According to ML-r2SCAN, the (100) surface plane of triclinic Li2Dy5Ag3Te10 [P-1] (from the bulk band edges) (remark: 4f levels left out) has a valence band maximum below the vacuum level of 5.08 eV.
According to ML-HSE06, the (10-12) surface plane of trigonal Li2Fe2Ru2O9 [P3c1] (from the bulk band edges) has a valence band maximum below the vacuum level of 7.40 eV.
According to ML-HSE06, the (20-1) surface of Ba2Ta6O15(TeO3)2 [C2/m] (from the bulk band edges) has a valence band maximum below the vacuum level of 8.08 eV.
According to ML-HSE06, the (311) surface plane of cubic Lu2CdS4 [Fd-3m] (from the bulk band edges) has a valence band maximum below the vacuum level of 6.16 eV.
According to ML-HSE06, the (111) surface plane of orthorhombic NaI [Cmcm] (from the bulk band edges) has a valence band maximum below the vacuum level of 6.50 eV.
At the ML-r2SCAN+U level, the (021) surface plane of triclinic KZr2V2P2O13 [P-1] (from the bulk band edges) shows a valence band maximum below the vacuum level of 4.53 eV.
At the ML-HSE06 level, the (100) surface plane of Rh2O3(II)-type Ga2O3 (from the bulk band edges) shows a valence band maximum below the vacuum level of 7.86 eV.
According to ML-HSE06, the (21-31) surface plane of rhombohedral Ra3Y(BO3)3 [R-3] (from the bulk band edges) has a valence band maximum below the vacuum level of 6.14 eV.
According to ML-r2SCAN, the (100) surface plane of orthorhombic Sr2Ta2O7 [Cmcm] (from the bulk band edges) has a valence band maximum below the vacuum level of 5.52 eV.
At the ML-r2SCAN level, the (210) surface plane of cubic LaN [Fm-3m] (from the bulk band edges) shows a valence band maximum below the vacuum level of 2.61 eV.
At the ML-r2SCAN level, the (010) surface of Al3F11 [C2/c] (from the bulk band edges) shows a valence band maximum below the vacuum level of 11.32 eV.
According to ML-r2SCAN+U, the (100) surface plane of monoclinic MgMnF4 [P21/c] (from the bulk band edges) has a valence band maximum below the vacuum level of 7.09 eV.
At the ML-HSE06 level, the (10-1) surface plane of monoclinic Li3Ca2PaSe6 [C2/m] (from the bulk band edges) shows a valence band maximum below the vacuum level of 5.74 eV.
According to ML-r2SCAN+rVV10, the (010) surface plane of monoclinic Ga2AlAsTe3 [Cm] (from the bulk band edges) has a valence band maximum below the vacuum level of 4.82 eV.
At the ML-HSE06 level, the (001) surface plane of tetragonal Ba2LuAuO4 [P4/mmm] (from the bulk band edges) shows a valence band maximum below the vacuum level of 3.78 eV.
According to ML-HSE06, the (100) surface plane of tetragonal Li2MgCdAs2 [P-4m2] (from the bulk band edges) has a valence band maximum below the vacuum level of 4.49 eV.